Surrogate-model predictions

{"compound": "cuprite Cu2O", "system": "Si hopping between interstitial positions, net charge 0", "method": "surrogate r²SCAN", "migration barrier [eV]": 0.66}
{"compound": "CoSi2", "space_group": "Fm-3m", "system": "W migration by the vacancy mechanism, fluorite-type, on Si's site, paired with a vacancy of Si", "method": "ML-estimated r²SCAN", "migration barrier [eV]": 2.35}
{"compound": "β-Si3N4", "system": "O hopping between interstitial positions, doubly positive", "method": "estimated HSE", "migration barrier [eV]": 1.45}
{"compound": "SiC", "space_group": "F-43m", "system": "As migration by the interstitial mechanism, 3C, charge -1", "method": "estimated r²SCAN", "migration barrier [eV]": 1.89}
{"compound": "GaN", "space_group": "P63mc", "system": "Zr migration by the interstitial mechanism, wurtzite, charge 0", "method": "ML-HSE", "migration barrier [eV]": 1.72}
{"compound": "rhombohedral LaAlO3", "system": "Br hopping between interstitial positions, triply positive", "method": "ML-r²SCAN", "migration barrier [eV]": 1.99}
{"compound": "diamond-cubic C", "system": "Ga hopping between interstitial positions, net charge 0", "method": "estimated HSE", "migration barrier [eV]": 3.09}
{"compound": "garnet Y3Al5O12", "system": "vacancy-assisted diffusion of substitutional Cl on O sites, triply positive", "method": "ML-HSE", "migration barrier [eV]": 1.91}
{"compound": "Al2O3", "space_group": "C2/m", "system": "P migration by the vacancy mechanism, θ-phase, on O's site, paired with a vacancy of O, charge -1", "method": "ML-estimated r²SCAN", "migration barrier [eV]": 4.37}
{"compound": "rhombohedral YOF", "system": "Hf hopping between interstitial positions, doubly positive", "method": "surrogate r²SCAN", "migration barrier [eV]": 1.87}
{"compound": "tetragonal ZrO2", "system": "Nb hopping between interstitial positions, net charge +5", "method": "ML-predicted HSE", "migration barrier [eV]": 2.97}
{"compound": "zinc-blende AlAs", "system": "Co hopping between interstitial positions, net charge 0", "method": "surrogate HSE", "migration barrier [eV]": 0.43}
{"compound": "anatase TiO2", "system": "I hopping between interstitial positions, singly negative", "method": "ML-r²SCAN", "migration barrier [eV]": 0.98}
{"compound": "rock-salt TiN", "system": "vacancy-assisted diffusion of substitutional Be on Ti sites", "method": "ML-predicted r²SCAN", "migration barrier [eV]": 3.11}
{"compound": "bulk 2H-MoS2", "system": "Cl hopping between interstitial positions, singly positive", "method": "surrogate r²SCAN", "migration barrier [eV]": 0.69}
{"compound": "ordered zinc-blende Si0.5Ge0.5", "system": "Ag hopping between interstitial positions, net charge 0", "method": "surrogate HSE", "migration barrier [eV]": 0.56}